Estimates, from a fitted model

The ML-estimated bandgap of Cs2SI6 equals 1.54 electron volts.
Key facts about Ca3Pb0.25Cu0.75O
• ML-estimated Debye θ: 309 K
Imma ScNbCuS4 has a room-temperature ML-estimated band gap of 0.62 electronvolts.
Subject: Ir2S ML-estimated Hill shear modulus
Hi, the value is 84 GPa.
"Lu0.96Eu0.04AsO4","ML-estimated band gap","5.62 eV"
Update: ErOF (P4/nmm) ML-estimated a-axis lattice constant is 3.751 Å.
-- ML-estimated band gap of InLi0.9Na0.1TeS is 1.83 electron volts
Here, potassium germanium triiodide has an ML-estimated band-gap energy of 1.78 electron volts.
C2/c B5H12Si2BrO10 sample notes — ML-estimated mean atomic volume should be 10.57 Å³.
Does anyone have the ML-estimated nanoindentation hardness of Pd9Pt4 handy?
It's 0.58 GPa.
Summary
MnAl0.05I1.95
ML-estimated energy gap: 3.93 eV
- GdFe3(BS3)4 (R32): ML-estimated highest optical mode frequency ~ 848 cm⁻¹